Surrogate-model predictions

Task: estimate the ML-r²SCAN+rVV10 result for iron (100) [Im-3m]/ruthenium dioxide (110) [P4$_2$/mnm].
Answer: ideal work of separation 3.16 J m⁻²

Q: What does ML-r²SCAN+rVV10 give for In$_6$WO$_{12}$ (12-3-1) [R-3]/nickel fluoride (110) [P4$_2$/mnm]?
A: The ideal work of separation is 1.08 J m⁻².

Q: What does ML-r²SCAN+rVV10 give for lithium fluoride (100) [Fm-3m]/cesium chloride (100) [Pm-3m]?
A: The ideal work of separation is 0.19 J m⁻².

Task: estimate the ML-r²SCAN+rVV10 result for Ti$_6$O (0001) [P-31c]/calcium iodide (0001) [P-3m1] (remark: this method failed a lab check: work of separation).
Answer: ideal work of separation 0.36 J m⁻²

Q: What does ML-r²SCAN+rVV10 give for nickel subsulfide (01-12) [R32]/strontium titanate (100) [Pm-3m] (remark: this method failed a lab check: work of separation)?
A: The ideal work of separation is 1.43 J m⁻².

Task: estimate the ML-r²SCAN+rVV10 result for I4/mcm W2B(101) on Pm-3m AuZn(111).
Answer: ideal work of separation 3.4 J m⁻²

Q: What does ML-r²SCAN+rVV10 give for I-43d Cu15Si4(110) on Pna21 MgSiN2(100) (remark: this method failed a lab check: work of separation)?
A: The ideal work of separation is 2.17 J m⁻².

Q: What does ML-r²SCAN+rVV10 give for TmAu (110) [Pm-3m]/lead titanate (110) [Pm-3m] (remark: this method failed a lab check: work of separation)?
A: The ideal work of separation is 2.34 J m⁻².

Q: What does ML-r²SCAN+rVV10 give for P63/mmc Ta2AlC(0001) on Im-3m Cr(111)?
A: The ideal work of separation is 4.01 J m⁻².

Task: estimate the ML-r²SCAN+rVV10 result for palladium (110) [Fm-3m]/Mo$_3$Ge (100) [Pm-3n].
Answer: ideal work of separation 4.79 J m⁻²

Q: What does ML-r²SCAN+rVV10 give for barium (110) deposited on K-terminated potassium magnesium fluoride (001) (remark: this method failed a lab check: a work of adhesion's change between two substrates)?
A: The ideal work of separation is 0.25 J m⁻².

Q: What does ML-r²SCAN+rVV10 give for Fd-3m PrPt2(100) on I41/a CaZnF4(001) (remark: this method failed a lab check: work of separation)?
A: The ideal work of separation is 1.67 J m⁻².